Machine-learning estimates for known or invented materials

When orthorhombic Zr₁₀BeFe₂Au₆ [Cmcm] is calculated with ML-r2SCAN meta-GGA, the plasma frequency is 2.28 eV.